La2CoAg3Sn4 in P-4m2; ML-r2SCAN meta-GGA; DOS at E_F with SOC 0.39 per eV per atom
ZrNi4Cu8 in I4/mmm; ML-r2SCAN meta-GGA; DOS at E_F with SOC 0.56 per eV per atom
Ti2Ge3Te4S2 in P4/mmm; ML-r2SCAN+rVV10; DOS at E_F with SOC 0.28 per eV per atom
Ni3W7O20 in C2/m, #12; ML-r2SCAN meta-GGA; DOS at E_F with SOC 0.11 per eV per atom